Surrogate-model predictions

When I on O's site next to interstitial F in monoclinic HfO2 in P21/c is calculated with ML-HSE (remark: shallow levels aren't counted), the charge-state transition level (0/2-) referenced to the VBM is 5.24 eV.
When a defect pair of Na at an interstitial site and Na at an interstitial site (Na(i)–Na(i)) in diamond cubic Si is calculated with ML-predicted HSE, the pairing energy (positive means attraction) for Fermi level in the middle of the gap is -0.36 eV.
We ran ML-estimated HSE on a defect pair of Ti incorporated on the Si sublattice and Au incorporated on the Si sublattice (Ti(Si)–Au(Si)) in 4H-SiC (remark: shallow levels aren't counted) and found that its charge-state transition level (2-/3-) referenced to the VBM is 2.8 eV.
When a defect pair of Nb incorporated on the Al sublattice and Mo incorporated on the Al sublattice (Nb(Al)–Mo(Al)) in wurtzite AlN is calculated with ML-HSE (remark: shallow levels aren't counted), the charge-state transition level (5+/4+) referenced to the VBM is 0.21 eV.
When a defect pair of Y incorporated on the Al sublattice and Cd incorporated on the Al sublattice (Y(Al)–Cd(Al)) in α-Al2O3 is calculated with ML-estimated HSE, the pairing energy (positive means attraction) for Fermi level in the middle of the gap is 0.07 eV.
When a defect pair of Mn incorporated on the Ga sublattice and Ge incorporated on the Ga sublattice (Mn(Ga)–Ge(Ga)) in wurtzite GaN in P6_3mc, #186 is calculated with ML-estimated HSE, the pairing energy (positive means attraction) for (Ge(Ga)-Mn(Ga))⁺ formed from Ge(Ga)⁺ + Mn(Ga)⁰ is 0.09 eV.